Machine-learning estimates for real and hypothetical materials (not calculations):

When the Ca_Ga defect in GaC₃N₅ (space group P2₁/c) is calculated with ML-DFT-HSE06 (remark: further charges may be stable), the (0/−1) CTL above the VBM is 0.6 eV.
When TaBeSnPdPt2 (space group R-3m) is calculated with ML-DFT-PBEsol, the estimated bandgap energy is 0.0 eV.
When the (011̄5) face of NiGa₂O₄ (space group R3̄) is calculated with ML-DFT-r2SCAN, the surface energy γ is 1.3 J m-2.
When Im-3m Nb(110) on Fdd2 Au2O3(010) is calculated with ML-r2SCAN+rVV10 with HSE06 band edges (remark: this method failed a lab check), the n-type Schottky barrier is 1.2 eV.
We ran an ML model of the study of adsorption in HSE06+D4 (starting from r2SCAN's structures) on the (101) surface of TbPdGa (space group Pnma) and found that its ΔE_ads(CO) at the HSE06-D4 level is -1.6 eV.
When the Ge₀.₈₄₃₇₅Si₀.₁₅₆₂₅/Si heterojunction on a (110) Ge substrate is calculated with ML-HSE06 with spin–orbit coupling (remark: this method failed a lab check), the E_c(second layer) - E_c(first layer) is -0.4 eV.
When the SrNb₂O₆(101)/MgPdF₆(112̄0) interface is calculated with ML-r2SCAN+rVV10 with HSE06 band edges, the E_v(film) - E_v(substrate) is 2.2 eV.
When ZrCuSePt (space group P21/c) is calculated with ML-r2SCAN+rVV10, the estimated bandgap energy is 0.0 eV.
We ran ML-r2SCAN+U on Cu₂YTi₃(PO₄)₆ (space group P1) and found that its Drude plasma energy ħΩ_p is 0.3 eV.
When amorphous silicon yttrium sodium oxide (Si₀.₇₇Y₀.₁₅Na₀.₀₈O₁.₈₀₅) is calculated with ML-DFT-r2SCAN (remark: a learned potential made the glass), the static relative permittivity ε_r is 5.9.
We ran ML-r2SCAN+D3 on a-S-Sb-Si (14 at.% Sb and 9 at.% Si, balance S) (remark: a learned potential made the glass) and found that its formation energy is -0.2 eV/atom.
When Co and Ti on each other's sites in Ti4CoBe3 (space group R-3m) (charge: 0) is calculated with ML-DFT-r2SCAN, the antisite pair formation energy (nearby sites) is 1.2 eV.